Machine-learning estimates, not calculations

Formula & Symmetry & Case & Theory & Association energy (positive means attraction) for neutral pair from neutral constituents [eV] \\
\hline
diamond cubic silicon & Fd-3m & complex of Cl in an interstitial position and Pd on a lattice site (Cl(i)–Pd(Si)) & ML-estimated HSE06 hybrid DFT & 1.47 \\